Surrogate-model predictions for real and hypothetical materials:

| Formula | Space group | System | Theory | IP [eV] |
|---|---|---|---|---|
| MnPtF6 | R-3, No. 148 | (21-31) surface plane, from the bulk band edges | ML-HSE | 9.07 |
| K2TeSe4 | P-42_1m, No. 113 | (110) surface plane, from the bulk band edges | ML-r2SCAN+rVV10 | 4.10 |
| Cu7Ag3Sb3P4O26 | P-1, No. 2 | (112) surface plane, from the bulk band edges | ML-HSE | 7.51 |
| ordered Hg0.5Zn0.5S | I-42d, No. 122 | (102) surface plane, from the bulk band edges | ML-HSE | 6.46 |
| α-BiNbO4 | - | (100) surface plane, from the bulk band edges | ML-r²SCAN | 6.87 |
| C2H2K2N8O5 | Pnna, No. 52 | (210) surface plane, from the bulk band edges | ML-HSE | 7.06 |
| Ba30Te6Se9S10O5 | P4mm | (110) surface, from the bulk band edges | ML-r²SCAN | 4.14 |
| RaSr2Ti2O7 | Imm2, No. 44 | (100) surface plane, from the bulk band edges | ML-r²SCAN | 4.11 |
| Mg3MoN4 | Pmn2_1, No. 31 | (010) surface plane, from the bulk band edges | ML-r²SCAN | 5.14 |
| LuAsP4 | P2_1/m, No. 11 | (10-1) surface plane, from the bulk band edges | ML-HSE | 5.58 |
| MgTi5RhO11 | Pnnm, No. 58 | (010) surface plane, from the bulk band edges | ML-HSE | 4.82 |
| Ca3Al2O6 | I4/mmm, No. 139 | (001) surface plane, from the bulk band edges | ML-r²SCAN | 4.43 |
| Bi2CoTe4 | R-3m, No. 166 | (0001) surface plane, from the bulk band edges | ML-r2SCAN+rVV10 | 4.96 |
| BaY2NiO5 | Immm, No. 71 | (112) surface plane, from the bulk band edges | ML-HSE | 5.59 |
| Zr3Pd3Sb4 | I-43d, No. 220 | (211) surface plane, from the bulk band edges | ML-r²SCAN | 4.83 |
| La3Al14Ga2Ag3Te24Se6 | P-1, No. 2 | (001) surface plane, from the bulk band edges | ML-HSE | 5.98 |
| Tl2ZnIBr3 | P2_1/m, No. 11 | (001) surface plane, from the bulk band edges | ML-r2SCAN+rVV10 | 6.27 |
| Mn3Mo2P6N4O30 | P1, No. 1 | (100) surface plane, from the bulk band edges | ML-HSE | 8.68 |
| Ba3O2Se | P-3m1, No. 164 | (10-11) surface plane, from the bulk band edges | ML-HSE | 4.07 |
| K2LaAg(BO3)2 | P2_1/c, No. 14 | (001) surface plane, from the bulk band edges | ML-HSE | 5.31 |
| In2O5 | C2/m, No. 12 | (20-1) surface plane, from the bulk band edges | ML-HSE | 7.79 |
| Rb4Np4BeCu3Se12 | C2/m | (001) surface, from the bulk band edges | ML-HSE | 4.39 |
| Sr4GeSi3O8(OH)8 | C2, No. 5 | (110) surface plane, from the bulk band edges | ML-r²SCAN | 6.26 |
| Sc6MoO12 | R-3, No. 148 | (10-10) surface plane, from the bulk band edges | ML-r²SCAN | 6.74 |
| LuMgAlO4 | Pnma, No. 62 | (001) surface plane, from the bulk band edges | ML-r²SCAN | 6.63 |
| BaMgS2 | P2_1/c, No. 14 | (110) surface plane, from the bulk band edges | ML-r2SCAN+rVV10 | 4.85 |
| Ag2SnTe3 | Cmc2_1, No. 36 | (110) surface plane, from the bulk band edges | ML-r2SCAN+rVV10 | 5.05 |
| Li3PSe2S2 | Pmn2_1, No. 31 | (110) surface plane, from the bulk band edges | ML-r²SCAN | 5.84 |
| LaVO4 | I41/amd | (100) surface, from the bulk band edges | ML-r²SCAN | 7.63 |
| orthorhombic TaBiO4 | - | (010) surface plane, from the bulk band edges | ML-r²SCAN | 5.30 |
| AuScSeS | P3m1, No. 156 | (10-11) surface plane, from the bulk band edges | ML-r²SCAN | 5.56 |
| SnV(BO3)2 | R-3 | (10-11) surface, from the bulk band edges | ML-HSE | 5.46 |